Learned estimates of DFT results

ML-r2SCAN gives a dilute P impurity in scandium (I4/mmm) a solution energy relative to the elemental solute of -2.59 eV.
ML-r²SCAN+rVV10 predicts that 1L MoSe₂ in contact with HfN(100) has an energy per unit area to separate the interface into unrelaxed slabs of 1.35 J/m^2.
ML-r²SCAN+rVV10 predicts that As3 In1 Te4 (P2₁/m) has a formation enthalpy of -0.05 eV/atom.
ML-r²SCAN+rVV10 predicts that the Bi₂S₃(100)/TaON(11-1) interface (remark: this method failed a lab check) has a work of separation per unit area of 0.52 J/m^2.